{"formula": "MnLa2Cr2Ce2O12", "sg": "P21/c", "xc": "ML-r2SCAN+U", "mean electron mass [m_e]": 15}
{"formula": "PdNbVO6", "sg": "P-31c", "xc": "ML-DFT-r2SCAN", "mean electron mass [m_e]": 2.4}
{"formula": "Na5Co4FeO14", "sg": "P21", "xc": "ML-r2SCAN+U", "mean electron mass [m_e]": 10}
{"formula": "C13H7ClN2O2", "sg": "P-1", "xc": "ML-DFT-r2SCAN", "mean electron mass [m_e]": 6}
{"formula": "NaLaSiO4", "sg": "P21", "xc": "ML-DFT-r2SCAN", "mean electron mass [m_e]": 0.7}
{"formula": "CdHSCl", "sg": "R3m", "xc": "ML-r2SCAN+rVV10", "mean electron mass [m_e]": 0.3}
{"formula": "KNaNi2W3O12", "sg": "C2/m", "xc": "ML-DFT-HSE06", "mean electron mass [m_e]": 6}
{"formula": "Al2RuVO6", "sg": "R32", "xc": "ML-r2SCAN+U", "mean electron mass [m_e]": 6}
{"formula": "SrCr2(P2O7)2", "sg": "P1", "xc": "ML-r2SCAN+U", "mean electron mass [m_e]": 5}
{"formula": "N15H7FO2", "sg": "P-1", "xc": "ML-r2SCAN+rVV10", "mean electron mass [m_e]": 18}
{"formula": "CsK2CrO4", "sg": "I-42m", "xc": "ML-r2SCAN+U", "mean electron mass [m_e]": 4}
{"formula": "Ba4Mn3V3CuO16", "sg": "P-1", "xc": "ML-r2SCAN+U", "mean electron mass [m_e]": 11}
{"formula": "Na4LiGaP2O9", "sg": "P312", "xc": "ML-DFT-r2SCAN", "mean electron mass [m_e]": 0.5}
{"formula": "Rb3YAuClO3", "sg": "P-1", "xc": "ML-DFT-r2SCAN", "mean electron mass [m_e]": 1.1}
{"formula": "CeTaN3", "sg": "Pm-3m", "xc": "ML-DFT-r2SCAN", "mean electron mass [m_e]": 1.6}
{"formula": "K2AgCl3", "sg": "Pnma", "xc": "ML-r2SCAN+rVV10", "mean electron mass [m_e]": 0.5}
{"formula": "KRbNa2Co2Br8", "sg": "P21/m", "xc": "ML-r2SCAN+U+rVV10", "mean electron mass [m_e]": 40}
{"formula": "C4H20I8N2F4Sb2", "sg": "P21/c", "xc": "ML-r2SCAN+rVV10", "mean electron mass [m_e]": 1.0}
{"formula": "YBO3", "sg": "Ama2", "xc": "ML-DFT-r2SCAN", "mean electron mass [m_e]": 1.0}
{"formula": "Si10H14Ge2CdCl4Cu2O4", "sg": "P-1", "xc": "ML-r2SCAN+rVV10", "mean electron mass [m_e]": 1.5}
{"formula": "C4O4Te", "sg": "P212121", "xc": "ML-r2SCAN+rVV10", "mean electron mass [m_e]": 3}
{"formula": "Fe5C6F24", "sg": "P-4m2", "xc": "ML-r2SCAN+U+rVV10", "mean electron mass [m_e]": 15}
{"formula": "RbCoRuS3", "sg": "P21/m", "xc": "ML-DFT-r2SCAN", "mean electron mass [m_e]": 4}
{"formula": "Na3InCr2O6", "sg": "C2/m", "xc": "ML-r2SCAN+U", "mean electron mass [m_e]": 2.2}
{"formula": "Rb2Ge4O9", "sg": "P63/m", "xc": "ML-DFT-r2SCAN", "mean electron mass [m_e]": 0.4}
{"formula": "C11H15FP2O5", "sg": "C2", "xc": "ML-r2SCAN+rVV10", "mean electron mass [m_e]": 5}
{"formula": "TlHP2O6", "sg": "P-1", "xc": "ML-DFT-r2SCAN", "mean electron mass [m_e]": 0.9}
{"formula": "LiAgSc2S4", "sg": "P2/m", "xc": "ML-DFT-r2SCAN", "mean electron mass [m_e]": 0.8}
{"formula": "(SF6)(F2)", "sg": "I4/mmm", "xc": "ML-DFT-r2SCAN", "mean electron mass [m_e]": 2.6}
{"formula": "La2AlV4GaO16", "sg": "P321", "xc": "ML-DFT-r2SCAN", "mean electron mass [m_e]": 7}
{"formula": "K2Ni2(SO4)3", "sg": "P21", "xc": "ML-DFT-r2SCAN", "mean electron mass [m_e]": 33}
{"formula": "C15H13FN2O", "sg": "P21", "xc": "ML-r2SCAN+rVV10", "mean electron mass [m_e]": 6}